Machine-learning estimates, not calculations

surrogate r2SCAN+rVV10 predicts that R3m GeTe(112̄0) on Pm3̄m Sr₃BiN(110) has a work of separation W_sep of 0.8 J/m2.
surrogate r2SCAN+rVV10 gives Fm3̄m HoTe(100) on P3̄m1 Sb₂Te(0001) a work of separation W_sep of 0.7 J/m2.
surrogate r2SCAN+rVV10 gives P6₃/mmc Ti₂AlC(0001) on Fm3̄m PtSn₂(110) a work of separation W_sep of 3.5 J/m2.
surrogate r2SCAN+rVV10 predicts that I4₁md NbAs(001) on I4̄2d CdSiAs₂(110) (remark: this method failed a lab check: work of separation) has a work of separation W_sep of 3 J/m2.
surrogate r2SCAN+rVV10 gives P2₁/c Ag₂SiS₃(001) on Ibam Ba₂ZnAs₂(010) a work of separation W_sep of 0.9 J/m2.
surrogate r2SCAN+rVV10 predicts that Cmcm YGe₃(010) on I4̄2d CuInSe₂(101) (remark: this method failed a lab check: work of separation) has a work of separation W_sep of 1.8 J/m2.
surrogate r2SCAN+rVV10 predicts that Fd3̄m Bi₂Ru₂O₇(110) on Pm3̄m BaSnO₃(110) (remark: this method failed a lab check: work of separation) has a work of separation W_sep of 2.1 J/m2.
surrogate r2SCAN+rVV10 gives P-6m2 MoC(10-10) on Cmcm Nb2B3(010) a work of separation W_sep of 5.2 J/m2.
surrogate r2SCAN+rVV10 predicts that Fm3̄m Al(100) on P6₃mc Ru₇B₃(101̄0) has a work of separation W_sep of 4.4 J/m2.
surrogate r2SCAN+rVV10 gives FeB-structured HfSi(210) with a Pt₃Sn(111) overlayer (remark: this method has passed no lab check, and failed one on pairs that react) a work of separation W_sep of 3.5 J/m2.
surrogate r2SCAN+rVV10 predicts that R-3c LaAlO3(01-12) on Fd-3m MgIn2S4(100) has a work of separation W_sep of 1.1 J/m2.
surrogate r2SCAN+rVV10 predicts that P6₃/mmc V₂AlC(0001) on Pm3̄m NiAl(110) has a work of separation W_sep of 4.5 J/m2.
surrogate r2SCAN+rVV10 gives P6₃/mmc Ru(101̄1) on R3̄m Bi(011̄2) a work of separation W_sep of 2.9 J/m2.
surrogate r2SCAN+rVV10 gives P3̄m1 CaI₂(0001) on P1̄ CaGe₂O₅(010) a work of separation W_sep of 0.2 J/m2.
surrogate r2SCAN+rVV10 predicts that Cmcm LaRh(001) on I4₁/amd CaCrO₄(101) (remark: this method failed a lab check: work of separation) has a work of separation W_sep of 2 J/m2.
surrogate r2SCAN+rVV10 gives Cmcm ScGe(111) on I4/mmm Bi₂O₂Se(112) (remark: this method failed a lab check: work of separation) a work of separation W_sep of 1.2 J/m2.
surrogate r2SCAN+rVV10 predicts that Pm3̄m PaIr₃(110) on Pm3̄m HoRh(100) has a work of separation W_sep of 4.7 J/m2.
surrogate r2SCAN+rVV10 predicts that P6/mmm NdGa2(10-11) on Cmce Ga(001) has a work of separation W_sep of 1.9 J/m2.
surrogate r2SCAN+rVV10 gives Pm3̄m FeNi₃(111) on Im3̄m K(111) a work of separation W_sep of 1.2 J/m2.
surrogate r2SCAN+rVV10 predicts that Ccce AuSn4(110) on Pm-3m NbO(100) has a work of separation W_sep of 2.4 J/m2.
surrogate r2SCAN+rVV10 predicts that P6₃/mmc Ti₃SiC₂(0001) on I4₁md NbAs(101) has a work of separation W_sep of 3.7 J/m2.
surrogate r2SCAN+rVV10 predicts that P3̄m1 NiTe₂(0001) on P6₃/mcm Hf₅Ge₃(0001) has a work of separation W_sep of 2.5 J/m2.
surrogate r2SCAN+rVV10 gives Pm3̄m SrTiO₃(100) on P3̄m1 Er₂O₂Se(0001) a work of separation W_sep of 1.3 J/m2.
surrogate r2SCAN+rVV10 predicts that I4/mmm WSi₂(001) on Pnma BaCu₂S₂(001) (remark: this method failed a lab check: work of separation) has a work of separation W_sep of 2.3 J/m2.
surrogate r2SCAN+rVV10 predicts that Fm3̄m Fe₃Al(100) on Im3̄m Mo(100) has a work of separation W_sep of 5.1 J/m2.
surrogate r2SCAN+rVV10 gives P63/mmc Zn(0001) on P63/mcm Nb5N6(0001) a work of separation W_sep of 2 J/m2.
surrogate r2SCAN+rVV10 gives Im3̄m Fe(110) on P4₂/mnm IrO₂(101) a work of separation W_sep of 4 J/m2.
surrogate r2SCAN+rVV10 gives Cu(001) on PdCoO2(01−12) (delafossite structure) (remark: this method has passed no lab check, and failed one on pairs that react) a work of separation W_sep of 2.3 J/m2.
surrogate r2SCAN+rVV10 gives P4/mmm FePt(001) on Pm3̄m YbIn(110) a work of separation W_sep of 2.9 J/m2.
surrogate r2SCAN+rVV10 gives P-4m2 CdZnTe2(001) [zincblende (100)] on P-3m1 SnS2(0001) a work of separation W_sep of 0.2 J/m2.
surrogate r2SCAN+rVV10 gives Pm-3m HfRu(110) on Fm-3m Mg2Sn(110) (remark: this method failed a lab check: work of separation) a work of separation W_sep of 2.9 J/m2.
surrogate r2SCAN+rVV10 gives Pnnm Pd₂B(010) on Pmn2₁ Cu₃AsS₄(010) (remark: this method failed a lab check: work of separation) a work of separation W_sep of 1.4 J/m2.